{"formula": "SnGe2", "sg": "P-3m1", "case": "(01-11) surface plane", "xc": "ML-RPBE", "adsorption energy of H by RPBE [eV]": -0.10}
{"formula": "Hf5Nb5Al4Sb2", "sg": "P4/m", "case": "(210) surface", "xc": "ML-r2SCAN meta-GGA", "adsorption energy of H by r2SCAN [eV]": -1.23}
{"formula": "LiNiP", "sg": "P4/nmm", "case": "(102) surface", "xc": "an ML model of the study of adsorption in HSE06+D4 (starting from r2SCAN's structures)", "adsorption energy of CO by HSE06+D4 [eV]": -1.07}
{"formula": "Y3Mg3AgZn2", "sg": "P-62m", "case": "(10-10) surface", "xc": "ML-RPBE", "adsorption energy of S by RPBE [eV]": -3.24}
{"formula": "ordered In0.5Ga1.5Au", "sg": "C2/m", "case": "(11-3) surface plane", "xc": "an ML model of the study of adsorption in HSE06 (starting from r2SCAN+rVV10's structures)", "adsorption energy of H by HSE06 [eV]": 0.11}
{"formula": "SrAu2Sn2", "sg": "P21/m", "case": "(10-1) surface plane", "xc": "an ML model of the study of adsorption in HSE06+D4 (starting from r2SCAN's structures)", "adsorption energy of O by HSE06+D4 [eV]": -0.10}
{"formula": "HfTeO", "sg": "P3m1", "case": "(0001) surface plane", "xc": "ML-r2SCAN meta-GGA", "adsorption energy of HCOO by r2SCAN [eV]": -0.61}
{"formula": "Cr2TaOsC4", "sg": "R-3m", "case": "(01-18) surface plane", "xc": "ML-r2SCAN meta-GGA", "adsorption energy of CO by r2SCAN [eV]": -1.98}
{"formula": "Rb2Ni3Te4", "sg": "Fmmm", "case": "(001) surface plane", "xc": "an ML model of the study of adsorption in HSE06 (starting from r2SCAN+rVV10's structures)", "adsorption energy of S by HSE06 [eV]": 0.47}
{"formula": "CoTa3C4", "sg": "Pm-3m", "case": "(100) surface", "xc": "ML-RPBE", "adsorption energy of N by RPBE [eV]": 0.12}
{"formula": "Li3NbTe4", "sg": "P-43m", "case": "(100) surface", "xc": "an ML model of the study of adsorption in HSE06+D4 (starting from r2SCAN+rVV10's structures)", "adsorption energy of H by HSE06+D4 [eV]": 0.81}
{"formula": "calcia", "sg": "Fm-3m", "case": "(100) surface plane", "xc": "ML-RPBE", "adsorption energy of H by RPBE [eV]": 1.45}